Machine-learning estimates for materials that may not exist:

ML-r2SCAN meta-GGA run on Pd5B2 on ZnTe(001) finished: areal energy density of the interface = 0.72 J m-2
ML-r2SCAN+rVV10 run on melt-quenched amorphous Se-Sn-Ge (8 at.% Sn and 8 at.% Ge, balance Se) (remark: a learned potential made the glass) finished: material density = 4.39 g cm⁻³
ML-r2SCAN with HSE06 band edges run on ErCuO4Cl (C2/m, No. 12), Cl-on-O antisite defect, under the most favorable growth conditions for the defect (remark: further charges may be stable) finished: defect formation energy at mid-gap = 2.15 eV
an ML model of a dielectric-dependent hybrid + SOC run on La0.5Bi0.5Al0.5Sc0.5O3/NaSbO3 on Sr0.5Pb0.5Zr0.25Sn0.75O3(001) (remark: this method failed a lab check) finished: valence-band edge of La0.5Bi0.5Al0.5Sc0.5O3 above that of NaSbO3 = 0.96 eV
ML-r2SCAN meta-GGA run on Cu6Ge3Sb (Pmc21) finished: bulk modulus B_0 = 106 GPa
ML-r2SCAN meta-GGA run on Ti7SnP8 (Fm-3m, No. 225), Sn–Ti antisite pair, charge: 0 finished: total energy change on exchanging the positions of two nearby atoms = 1.87 eV
ML-r2SCAN meta-GGA run on Sr6HoSc(BO3)6 (R-3, No. 148) finished: total (electronic + ionic) dielectric constant = 11.4
ML-r2SCAN meta-GGA run on YScAu2Ga2 (P-3m1, No. 164) finished: Drude plasma frequency = 4.39 eV
ML-r2SCAN+rVV10 with HSE06 band edges run on P63/mmc MoS2(0001) on P42/mnm FeGe3(111) finished: valence-band edge of MoS2 above that of FeGe3 = -0.36 eV
ML-r2SCAN meta-GGA run on TbCuOSe (P4/nmm, No. 129) finished: total (electronic + ionic) dielectric constant = 18.6
ML-r2SCAN meta-GGA run on CoNi5 (P4/mmm, No. 123) finished: estimated band gap E_g = 0.00 eV
an ML model of a dielectric-dependent hybrid + SOC run on β-AlGaO3–β-Al1.5In0.25Ga0.25O3 heterointerface, strained to β-Al1.25Ga0.75O3 (010) (remark: this method failed a lab check) finished: conduction-band edge of β-Al1.5In0.25Ga0.25O3 above that of β-AlGaO3 = -0.21 eV
ML-r2SCAN+rVV10 run on Rb5CuO2 (P63/mmc, No. 194) (remark: without LO-TO splitting) finished: highest optical phonon frequency at Γ = 504 cm^-1
ML-HSE06 hybrid DFT run on Mg7GeN6 (Pbcn), (112) surface, from the bulk band edges finished: valence band maximum below the vacuum level = 4.59 eV
ML-r2SCAN with HSE06 band edges run on β-Ga2O3(100)/WB2 interface (remark: this method failed a lab check) finished: electron barrier height = 0.27 eV
ML-r2SCAN meta-GGA run on a-Hf-Al-Ni-B (23 at.% Al, 17 at.% Ni and 16 at.% B, balance Hf) (remark: a learned potential made the glass) finished: material density = 10.22 g cm⁻³